Machine-learning estimates, not calculations

surrogate r²SCAN+rVV10 run on film of TaN(11-20) [P-6m2] on NiSi2(111) finished: work of separation W_sep = 3.02 J m⁻²
surrogate r²SCAN+rVV10 run on film of hexagonal Co(10-10) on SrGd2O4(100) (remark: this method failed a lab check: work of separation) finished: work of separation W_sep = 1.18 J m⁻²
surrogate r²SCAN+rVV10 run on film of rhombohedral Al2O3(0001) on CdBr2(0001) finished: work of separation W_sep = 0.34 J m⁻²
surrogate r²SCAN+rVV10 run on Pm-3m YPt3(100) on Fm-3m ThN(100) finished: work of separation W_sep = 3.67 J m⁻²